Machine-learning estimates, not calculations

{"compound": "wurtzite AlN", "space_group": "P63mc", "system": "As on N's site next to Ca on Al's site", "method": "ML-estimated HSE06 hybrid DFT", "remark": "shallow levels aren't counted", "(+1/0) charge transition level above the VBM [eV]": 1.6}
{"compound": "zircon-type HfSiO₄", "system": "W_Si–In_Hf center", "method": "ML-HSE06 hybrid DFT", "remark": "shallow levels aren't counted", "(-3/-4) charge transition level above the VBM [eV]": 7.12}
{"compound": "monoclinic ZrO2", "space_group": "P21/c", "system": "Ba on Zr's site next to Na on Zr's site", "method": "surrogate HSE06 hybrid DFT", "remark": "shallow levels aren't counted", "(0/-1) charge transition level above the VBM [eV]": 0.84}
{"compound": "monoclinic HfO2", "space_group": "P21/c", "system": "Nb on Hf's site next to interstitial Na", "method": "estimated HSE06 hybrid DFT", "remark": "shallow levels aren't counted", "(+2/+1) charge transition level above the VBM [eV]": 3.49}
{"compound": "HfZrO4", "space_group": "Pc", "system": "Ta on Hf's site next to W on Zr's site, an ordered alloy", "method": "estimated HSE06 hybrid DFT", "remark": "shallow levels aren't counted", "(+1/0) charge transition level above the VBM [eV]": 4.55}
{"compound": "β-Ga2O3", "space_group": "C2/m", "system": "Na on Ga's site next to Zr on Ga's site", "method": "ML-estimated HSE06 hybrid DFT", "remark": "shallow levels aren't counted", "(+2/+1) charge transition level above the VBM [eV]": 0.29}
{"compound": "4H-SiC", "space_group": "P63mc", "system": "As on Si's site next to Pt on C's site", "method": "ML-estimated HSE06 hybrid DFT", "remark": "shallow levels aren't counted", "(+1/0) charge transition level above the VBM [eV]": 1.69}
{"compound": "h-BN", "space_group": "P63/mmc", "system": "interstitial Li next to interstitial vanadium (V, which isn't a vacancy)", "method": "ML-estimated HSE06 hybrid DFT", "remark": "shallow levels aren't counted", "(0/-1) charge transition level above the VBM [eV]": 5.47}
{"compound": "sinoite (Si₂N₂O)", "system": "V_N–Mg_Si center", "method": "ML-predicted HSE06 hybrid DFT", "remark": "shallow levels aren't counted", "(-2/-3) charge transition level above the VBM [eV]": 5.66}
{"compound": "GaAs", "system": "Cᵢ–B_Ga center", "method": "ML-predicted HSE06 hybrid DFT", "remark": "shallow levels aren't counted", "(+2/+1) charge transition level above the VBM [eV]": 0.11}
{"compound": "ZrSiO4", "space_group": "I41/amd", "system": "B on Si's site next to a vacancy of O", "method": "surrogate HSE06 hybrid DFT", "remark": "shallow levels aren't counted", "(0/-1) charge transition level above the VBM [eV]": 4.85}
{"compound": "zinc-blende SiGe", "space_group": "F-43m", "system": "C on Ge's site next to a vacancy of Ge, an ordered alloy", "method": "ML-predicted HSE06 hybrid DFT", "remark": "shallow levels aren't counted", "(-1/-2) charge transition level above the VBM [eV]": 0.75}
{"compound": "monoclinic InGaZnO₄", "space_group": "P2/m", "system": "Zr_Zn–P_Zn center, ordered alloy", "method": "ML-estimated HSE06 hybrid DFT", "remark": "shallow levels aren't counted", "(+3/+2) charge transition level above the VBM [eV]": 2.87}
{"compound": "ZnO", "system": "Si_O–Lu_Zn center", "method": "ML-estimated HSE06 hybrid DFT", "remark": "shallow levels aren't counted", "(+3/+2) charge transition level above the VBM [eV]": 0.49}
{"compound": "α-Al₂O₃", "space_group": "R3̄c", "system": "Mg_Al–In_Al center", "method": "estimated HSE06 hybrid DFT", "remark": "shallow levels aren't counted", "(+1/0) charge transition level above the VBM [eV]": 0.3}
{"compound": "GaN", "system": "Cᵢ–Ca_Ga center", "method": "ML-predicted HSE06 hybrid DFT", "remark": "shallow levels aren't counted", "(0/-1) charge transition level above the VBM [eV]": 2.37}
{"compound": "tetragonal GeO₂", "system": "Y_Ge–Li_Ge center", "method": "estimated HSE06 hybrid DFT", "remark": "shallow levels aren't counted", "(-1/-2) charge transition level above the VBM [eV]": 1.61}
{"compound": "cubic CeO₂", "system": "V_O–Te_O center", "method": "surrogate HSE06 hybrid DFT", "remark": "shallow levels aren't counted", "(+2/0) charge transition level above the VBM [eV]": 3.04}
{"compound": "MgO", "system": "Nb_Mg–Mn_Mg center", "method": "ML-estimated HSE06 hybrid DFT", "remark": "shallow levels aren't counted", "(+1/0) charge transition level above the VBM [eV]": 4.99}
{"compound": "Si", "system": "Crᵢ–Lu_Si center", "method": "ML-predicted HSE06 hybrid DFT", "remark": "shallow levels aren't counted", "(+2/+1) charge transition level above the VBM [eV]": 0.11}
{"compound": "hexagonal La₂O₃", "system": "V_La–S_O center", "method": "ML-predicted HSE06 hybrid DFT", "remark": "shallow levels aren't counted", "(+3/+1) charge transition level above the VBM [eV]": 2}
{"compound": "rutile SnO2", "space_group": "P42/mnm", "system": "Mg on Sn's site next to interstitial H", "method": "ML-estimated HSE06 hybrid DFT", "remark": "shallow levels aren't counted", "(0/-1) charge transition level above the VBM [eV]": 0.86}
{"compound": "cubic Sc2O3", "system": "substitutional Mn impurity at the Sc site complexed with a substitutional Na impurity at the Sc site", "method": "estimated HSE06 hybrid DFT", "remark": "shallow levels aren't counted", "(+2/+1) charge transition level above the VBM [eV]": 0.46}
{"compound": "cubic Y2O3", "space_group": "Ia-3", "system": "P on Y's site next to Si on Y's site", "method": "ML-predicted HSE06 hybrid DFT", "remark": "shallow levels aren't counted", "(+3/+1) charge transition level above the VBM [eV]": 3.5}
{"compound": "α-quartz SiO2", "space_group": "P3221", "system": "As on Si's site next to B on Si's site", "method": "ML-estimated HSE06 hybrid DFT", "remark": "shallow levels aren't counted", "(+1/0) charge transition level above the VBM [eV]": 0.73}
{"compound": "β-Si₃N₄", "space_group": "P6₃/m", "system": "Si_N–Ga_Si center", "method": "surrogate HSE06 hybrid DFT", "remark": "shallow levels aren't counted", "(+2/+1) charge transition level above the VBM [eV]": 1.44}
{"compound": "fluorite CaF₂", "system": "Hᵢ–B_Ca center", "method": "ML-predicted HSE06 hybrid DFT", "remark": "shallow levels aren't counted", "(+2/0) charge transition level above the VBM [eV]": 4.76}
{"compound": "cubic BAs", "space_group": "F4̄3m", "system": "defect pair of the vanadium interstitial and the manganese interstitial", "method": "ML-HSE06 hybrid DFT", "remark": "shallow levels aren't counted", "(+1/0) charge transition level above the VBM [eV]": 1.13}